# Surrogate-model predictions for known or invented materials (not first-principles results)

## Si30.7La5.7Ta1.5O38.5N23.6 glass
an ML model of a learned potential results
ρ_mass: 3.58 g/cm3

## Ag6 Br8 Hg1(110) surface (Fm-3m)
ML-r2SCAN results
surface energy: 0.19 J/m²

## Ti2Pd5Ag4Pb (P4/mmm)
ML-r2SCAN results
estimated band gap: 0.00 eV

## Ba4 Cs1 O16 Ta3 Ti2 (P4/mmm)
ML-HSE06 results
estimated band gap: 2.96 eV

## Fe2 Ge1 Sn1 (P2_12_12)
ML-r2SCAN results
Drude plasma energy ħΩ_p: 2.73 eV

## Hf1 Ir6 Si4 (P-6m2)
ML-r2SCAN results
elastic shear modulus: 108 GPa

## Rh2Si on H-terminated diamond(111)
ML-r2SCAN with HSE06 band edges results
remark: this method failed a lab check
n-type Schottky barrier: 4.76 eV

## CdCN2(01-12) [R-3m]/Pb2OClF(010) [Cmme] heterojunction
ML-r2SCAN+rVV10 with HSE06 band edges results
E_v(film) - E_v(substrate): 1.49 eV